1. Al(111)/CeO₂(111): ML-r2SCAN+rVV10 with HSE06 band edges electron barrier 0.7 eV
2. manganese zirconium carbide Mn₃ZrC₄ (No. 221), (221) surface plane: an ML model of the study of adsorption in HSE06+D4 (starting from r2SCAN's structures) adsorption energy of H by HSE06+D4 -0.9 eV
3. amorphous 32.5La₂O₃–33.1ZrO₂–18.5SrO–15.9TiO₂ (mol%): ML-r2SCAN+rVV10 (remark: a learned potential made the glass) density 5.6 g/cm³
4. Cr2Hf3N4 (P-3m1), (01-13) surface: an ML model of the study of adsorption in HSE06 (starting from r2SCAN's structures) adsorption energy of Cl by HSE06 -2.6 eV
5. amorphous 57.5Ta₂O₅–23.6TiO₂–18.9ZnO (mol%): ML-r2SCAN with HSE06's shift (remark: a learned potential made the glass; this method failed a lab check) predicted Tauc gap 4.5 eV
6. Al₂Nb₅Po₂ (No. 64): ML-r2SCAN energy of formation -0.3 eV per atom
7. 1L-GaSe/NiSi₂(111) interface: ML-r2SCAN+rVV10 with HSE06 band edges (remark: this method failed a lab check) electron barrier 1.2 eV
8. BaCaGe₈NbO₂₈Ta₃ (No. 1): ML-HSE06 predicted band gap 5.3 eV
9. amorphous Si₅₂H₄₁N₇ (1.848 g/cm3): ML-r2SCAN+rVV10 (remark: a learned potential made the glass) Young's modulus 53 GPa
10. Tl(0001)/CaF₂(111): ML-r2SCAN+rVV10 with HSE06 band edges electron barrier 3.2 eV
11. FeRh7 (Fm-3m), Rh and Fe on each other's sites, charge: 0: ML-r2SCAN energy to exchange two nearby atoms 0.1 eV
12. PtSe₂(0001)/FeF₂(110): ML-r2SCAN+rVV10 with HSE06 band edges (remark: this method failed a lab check) electron barrier 2.1 eV
13. cubic CdS(110)/Ca₃PN(110): ML-r2SCAN+rVV10 (remark: this method failed a lab check) work of separation 1.2 J/m²
14. amorphous Si₀.₇₈Ti₀.₂₂O₀.₄₄₄N₁.₀₃₇: ML-r2SCAN+rVV10 (remark: a learned potential made the glass) formation energy -1.7 eV/atom
15. AsO₅Pt (No. 85), at T = 300 K: ML-r2SCAN isotopically pure lattice thermal conductivity 12 W/(m K)
16. V-Ga compound V₄Ga₂₃ (No. 157), interchange of one Ga atom and one V atom, charge: 0: ML-r2SCAN energy to exchange two nearby atoms 1.5 eV